Rough figures, taken from calculations and perturbed at random.

Turning to a vacancy on the oxygen sublattice next to tin incorporated on the hafnium sublattice (V_O–Sn_Hf) in monoclinic HfO₂ (No. 14), the approximate hybrid DFT (HSE06) association energy (positive means attraction) for neutral defects amounts to about 1.61 eV.
In this work, the association energy (positive means attraction) for neutral defects for nitrogen at an interstitial site next to oxygen incorporated on the carbon sublattice (Nᵢ–O_C) in 4H-SiC (remark: O_C–N_i(0) can rearrange into a lower defect; O_C–N_i can rearrange into a lower defect; N_i can rearrange into a lower defect) at the approximate hybrid DFT (HSE06) level is about 3.25 eV.
The association energy (positive means attraction) for neutral defects obtained with approximate hybrid DFT (HSE06) for a silicon interstitial next to aluminum on a lattice site (Siᵢ–Al_Si) in Si (remark: Al_Si–Si_i(+1) has rearranged away from the named sites) is about 2.1 eV.
What does approximate hybrid DFT (HSE06) give for the association energy (positive means attraction) for neutral defects of oxygen incorporated on the arsenic sublattice next to oxygen incorporated on the arsenic sublattice (O_As–O_As) in AlAs (remark: the host may rearrange around O_As–O_As(0))? 1.44 eV.
Q: What is the approximate hybrid DFT (HSE06) association energy (positive means attraction) for neutral defects for a vacancy on the zinc sublattice next to aluminum incorporated on the gallium sublattice (V_Zn–Al_Ga) in InGaZnO₄ (No. 10, an ordered alloy) (remark: the host may rearrange around Al_Ga–v_Zn(0); Al_Ga–v_Zn can rearrange into a lower defect; the host may rearrange around v_Zn(0))? A: about 0.02 eV.
We consider an oxygen interstitial next to germanium incorporated on the silicon sublattice (Oᵢ–Ge_Si) in alpha-quartz SiO₂, for which the approximate hybrid DFT (HSE06) association energy (positive means attraction) for neutral defects is -0.27 eV.
Next is silicon incorporated on the aluminum sublattice next to gallium incorporated on the aluminum sublattice (Si_Al–Ga_Al) in θ-Al₂O₃, where approximate hybrid DFT (HSE06) puts the association energy (positive means attraction) for neutral defects at about 0.46 eV.
With exchange and correlation described by approximate hybrid DFT (HSE06), the association energy (positive means attraction) for neutral defects for a vacancy on the tin sublattice next to sodium incorporated on the tin sublattice (V_Sn–Na_Sn) in α-SnO (No. 129) is -0.05 eV.
Approximate hybrid DFT (HSE06) puts the association energy (positive means attraction) for neutral defects for a vacancy on the gallium sublattice next to tin incorporated on the indium sublattice (V_Ga–Sn_In) in CuAu-I ordered InGaAs₂ (No. 115, an ordered alloy) (remark: Sn_In–v_Ga can rearrange into a lower defect; v_Ga can rearrange into a lower defect) at about 0.47 eV.
Our approximate hybrid DFT (HSE06) estimate of the association energy (positive means attraction) for neutral defects for Al on C's site next to Sn on C's site in C (Fd-3m) is 1.0 eV.
The association energy (positive means attraction) for neutral defects for titanium incorporated on the aluminum sublattice next to beryllium incorporated on the aluminum sublattice (Ti_Al–Be_Al) in AlN, according to approximate hybrid DFT (HSE06), is 2.9 eV.
For hydrogen at an interstitial site next to sulfur incorporated on the nitrogen sublattice (Hᵢ–S_N) in GaN, approximate hybrid DFT (HSE06) gives the association energy (positive means attraction) for neutral defects as 2.0 eV.
Q: What is the approximate hybrid DFT (HSE06) association energy (positive means attraction) for neutral defects for zinc incorporated on the gallium sublattice next to lithium incorporated on the gallium sublattice (Zn_Ga–Li_Ga) in β-Ga₂O₃? A: 0.78 eV.
Density functional theory with approximate hybrid DFT (HSE06) puts the association energy (positive means attraction) for neutral defects for fluorine at an interstitial site next to magnesium incorporated on the gallium sublattice (Fᵢ–Mg_Ga) in GaN (remark: Mg_Ga–F_i can rearrange into a lower defect; F_i can rearrange into a lower defect) at about 1.93 eV.
With approximate hybrid DFT (HSE06), the association energy (positive means attraction) for neutral defects for carbon incorporated on the boron sublattice next to carbon incorporated on the boron sublattice (C_B–C_B) in h-BN (No. 194) is -0.04 eV.
Method: approximate hybrid DFT (HSE06); property: association energy (positive means attraction) for neutral defects; structure: germanium incorporated on the lanthanum sublattice next to germanium incorporated on the lanthanum sublattice (Ge_La–Ge_La) in hexagonal La₂O₃; value: about 2.16 eV.
For a system consisting of Be on B's site next to C on B's site in h-BN (P63/mmc), the approximate hybrid DFT (HSE06) association energy (positive means attraction) for neutral defects is 4.6 eV.
We report the approximate hybrid DFT (HSE06) association energy (positive means attraction) for neutral defects for hydrogen at an interstitial site next to a silicon vacancy (Hᵢ–V_Si) in Si as about 2.94 eV.
